Estimates for ideal, clean interfaces

surrogate r2SCAN+rVV10 predicts that ReB2(11−20) with a Pt(111) overlayer (remark: this method has passed no lab check, and failed one on pairs that react) has an interfacial cleavage energy of 4.8 J/m².
surrogate r2SCAN+rVV10 gives hexagonal Ru(0001)/cubic Ba2MgWO6(100) (remark: this method failed a lab check: work of separation) a work of separation (WoS) of 1.6 J/m².
surrogate r2SCAN+rVV10 predicts that hexagonal AuSn(10-11)/rhombohedral TeO3(10-11) (remark: this method failed a lab check: work of separation) has a work of separation (WoS) of 2.5 J/m².
surrogate r2SCAN+rVV10 gives P4/mmm CoPt(100) on I41/amd LuPO4(100) (remark: this method failed a lab check: work of separation) a work of separation (WoS) of 0.7 J/m².
surrogate r2SCAN+rVV10 predicts that trigonal PtSe2(0001)/hexagonal Os(10-10) has a work of separation (WoS) of 1.7 J/m².
surrogate r2SCAN+rVV10 predicts that baddeleyite-type HfO2(111) with an In(101) overlayer (remark: this method failed a lab check: a work of adhesion's change between two substrates) has an interfacial cleavage energy of 0.6 J/m².
surrogate r2SCAN+rVV10 predicts that tetragonal ZrH2(101)/hexagonal Tm(0001) has a work of separation (WoS) of 2.3 J/m².
surrogate r2SCAN+rVV10 predicts that orthorhombic OsSb2(010)/cubic Ge(110) has a work of separation (WoS) of 1.9 J/m².